Surrogate-model predictions

{"compound": "I4/mmm WSi2(101) on C2/m CuAl(11-2)", "method": "ML-estimated r2SCAN+rVV10", "work of separation [J/m²]": 2.92}
{"compound": "Ba3P2O8 (0001) (R-3m) grown on MoS2 (0001) (P6_3/mmc)", "method": "ML-estimated r2SCAN+rVV10", "work of separation [J/m²]": 0.3}
{"compound": "NdMg2 (111) (Fd-3m) grown on B6P (0001) (R-3m)", "method": "ML-estimated r2SCAN+rVV10", "remark": "this method failed a lab check: work of separation", "work of separation [J/m²]": 3.3}
{"compound": "V3Sb (110) (Pm-3n) grown on BaHfN2 (001) (P4/nmm)", "method": "ML-estimated r2SCAN+rVV10", "remark": "this method failed a lab check: work of separation", "work of separation [J/m²]": 2.58}